Machine-learning estimates, not calculations

monoclinic HfO2, Hf vacancy beside Li in place of one Hf atom / surrogate HSE06 (remark: shallow levels aren't counted) / -3/-4 ionization level above the VBM: 2.55 eV